Estimates, from a fitted model

Columns: ML-estimated thermal expansion coefficient [ppm/K]; ML-estimated heat of formation [eV/atom]; ML-estimated bulk modulus B [GPa]; ML-estimated Young's modulus [GPa]
Zr$_{0.06}$Ta$_{0.94}$C$_{0.94}$ is 6.9 -0.75 340 505
SrScC$_2$ (space group P4/mmm, no. 123) is 11 -0.34 77 100
Li$_{0.94}$Zr$_{0.71}$Ni$_{0.29}$O$_2$ is 14 -2.89 130 187
GeSn6Te10 is 18 -0.26 32 39.9
FeIO is 17 -1.05 35 49.2
Rh0.42Pt0.58 (space group Fm-3m) is 9 0.00 270 275
HfPt$_2$I is 13 -0.88 90 87
Nb0.98Zr0.02 is 7.5 -0.03 170 86